A fitted model's guesses:

NaZn2Al4 (P-1) / ML-DFT (r2SCAN) / interband ε2 (1.25 eV): 44.1